Q: What does ML-r²SCAN give for Ti8AlNi3Ru6Pt2 in P-4 (remark: probably metallic, and in good metals electrons carry most of the heat)?
A: The minimum phonon thermal conductivity is 1.2 W/mK.

Q: What does ML-r²SCAN give for PdSi4As4 in P1?
A: The minimum phonon thermal conductivity is 0.9 W/mK.

Q: What does ML-r²SCAN give for CCoIr in Imma (remark: probably metallic, and in good metals electrons carry most of the heat)?
A: The minimum phonon thermal conductivity is 1.4 W/mK.

Q: What does ML-r²SCAN give for TaZn2Ni14Ag4 in I4/mmm, #139 (remark: probably metallic, and in good metals electrons carry most of the heat)?
A: The minimum phonon thermal conductivity is 1.1 W/mK.

Task: estimate the ML-r²SCAN result for Mg5Pd6Au in Immm (remark: probably metallic, and in good metals electrons carry most of the heat).
Answer: minimum phonon thermal conductivity 0.82 W/mK

Q: What does ML-r²SCAN+rVV10 give for Zr4PuSe5 in I4/mmm (remark: probably metallic, and in good metals electrons carry most of the heat)?
A: The minimum phonon thermal conductivity is 0.67 W/mK.

Task: estimate the ML-r²SCAN result for In7Rh2S2 in Imm2, #44 (remark: probably metallic, and in good metals electrons carry most of the heat).
Answer: minimum phonon thermal conductivity 0.54 W/mK

Task: estimate the ML-r²SCAN result for Cu5P in P-62m, #189 (remark: probably metallic, and in good metals electrons carry most of the heat).
Answer: minimum phonon thermal conductivity 1.0 W/mK

Q: What does ML-r²SCAN+U give for Ba4AcTaO8 in Cmmm, #65?
A: The minimum phonon thermal conductivity is 0.76 W/mK.

Task: estimate the ML-r²SCAN result for InAuCoSb in P3m1 (remark: probably metallic, and in good metals electrons carry most of the heat).
Answer: minimum phonon thermal conductivity 0.55 W/mK

Task: estimate the ML-r²SCAN result for Ti6Au5Cu in Immm, #71 (remark: probably metallic, and in good metals electrons carry most of the heat).
Answer: minimum phonon thermal conductivity 0.77 W/mK

Task: estimate the ML-r²SCAN result for Y3Al3Pd10Au2 in Cm, #8 (remark: probably metallic, and in good metals electrons carry most of the heat).
Answer: minimum phonon thermal conductivity 0.74 W/mK

Task: estimate the ML-r²SCAN result for BaZn6NiP4S20 in P-1.
Answer: minimum phonon thermal conductivity 0.62 W/mK

Q: What does ML-r²SCAN give for Sc3Ir3Sn2Cr in P-62m, #189 (remark: probably metallic, and in good metals electrons carry most of the heat)?
A: The minimum phonon thermal conductivity is 0.80 W/mK.

Task: estimate the ML-r²SCAN result for Ba4CaZr5O15 in I-42m, #121.
Answer: minimum phonon thermal conductivity 1.4 W/mK

Q: What does ML-r²SCAN give for Y2RhAg3 in Pmm2 (remark: probably metallic, and in good metals electrons carry most of the heat)?
A: The minimum phonon thermal conductivity is 0.50 W/mK.